Crystal & Method & Remark & Unrelaxed W_ad [J/m^2] \\
\hline
crystalline Re3Zn on amorphous HfO2 with 4.5 O/nm² between them & ML-r²SCAN & a learned potential made the glass & 2.1 \\
a-HfO₂ covered by largely disordered Tc₃Zr & ML-r²SCAN & a learned potential made the glass & 3.5 \\
a-HfO₂ covered by crystalline Nb₃Pt & ML-r²SCAN & a learned potential made the glass & 3.3 \\
a-HfO₂ covered by Co & ML-r²SCAN & a learned potential made the glass & 2.1 \\